Surrogate-model predictions

At the ML-predicted r2SCAN+rVV10 level, KTbS2(0001) covered by Bi4O7(010) shows a work of separation of 0.95 J/m².